Hg8H17NSGe (space group P-1) was studied in ML-r²SCAN+rVV10, where its effective hole mass equals 0.84 mₑ.
orthorhombic C$_{2}$Cl$_{2}$Hf$_{3}$N$_{6}$ (space group Pmmn, No. 59) was studied in ML-r²SCAN+rVV10, where its effective hole mass equals 1.13 mₑ.
Within ML-DFT (r2SCAN), Ba5As2O2 (space group P4/mmm) is found to have an effective hole mass of 0.43 mₑ.
tetragonal C$_{2}$FIN$_{2}$ (space group P$\bar{4}$m2, No. 115) was studied in ML-DFT (r2SCAN), where its effective hole mass equals 2.77 mₑ.
Within ML-r²SCAN+U, ScWMoO6 (space group P-31c) is found to have an effective hole mass of 4.9 mₑ.
tetragonal K$_{3}$PaS$_{8}$ (space group I$\bar{4}$2m, No. 121) was studied in ML-r²SCAN+rVV10, where its effective hole mass equals 1.55 mₑ.
orthorhombic BBe$_{2}$N$_{4}$P (space group Pmn2$_{1}$, No. 31) was studied in ML-r²SCAN+rVV10, where its effective hole mass equals 1.13 mₑ.
rhombohedral C$_{3}$N$_{6}$SrTh (space group R3, No. 146) was studied in ML-DFT (r2SCAN), where its effective hole mass equals 2.80 mₑ.
Within ML-r²SCAN, without spin-orbit coupling, averaged at 300 K, over all directions, Th2Cd2Mo3W3O24 (space group P3221) is found to have an avg. m$_{h}$* of 10.8 mₑ.
orthorhombic Ca$_{14}$CdO$_{16}$Zn (space group Pmmm, No. 47) was studied in ML-r²SCAN+U, where its effective hole mass equals 1.52 mₑ.
tetragonal GdH$_{2}$O$_{2}$Y (space group I4$_{1}$/a, No. 88) was studied in ML-DFT (r2SCAN), where its effective hole mass equals 1.39 mₑ.
Within ML-DFT (r2SCAN), orthorhombic As$_{8}$GeS$_{24}$Sn$_{3}$ (space group Pmn2$_{1}$, No. 31) is found to have an effective hole mass of 2.61 mₑ.
Sr3SiMo2O7 (space group Pnma) was studied in ML-r²SCAN+rVV10, where its effective hole mass equals 1.47 mₑ.
monoclinic AlH$_{7}$Mg$_{2}$ (space group Pm, No. 6) was studied in ML-r²SCAN+rVV10, where its effective hole mass equals 1.34 mₑ.
Within ML-r²SCAN+rVV10, C13H14BrNS4 (space group C2) is found to have an effective hole mass of 8.8 mₑ.
Rb3NiF6 (space group I4/m) was studied in ML-r²SCAN+U, where its effective hole mass equals 6.8 mₑ.